Surrogate-model predictions

{"compound": "Pm-3m ScAl3(110) on Immm CsS(011)", "method": "ML-r²SCAN+rVV10", "remark": "this method failed a lab check: work of separation", "W_sep [J m⁻²]": 0.93}
{"compound": "Pm-3m MgAu(110) on P63/m Nb3S4(10-10)", "method": "ML-r²SCAN+rVV10", "W_sep [J m⁻²]": 1.64}
{"compound": "ZrIr₃(111) on top of ScGe(010)", "method": "ML-r²SCAN+rVV10", "W_sep [J m⁻²]": 3.25}
{"compound": "Lu₂Si₂O₇(010) on top of AgGaSe₂(110)", "method": "ML-r²SCAN+rVV10", "W_sep [J m⁻²]": 0.93}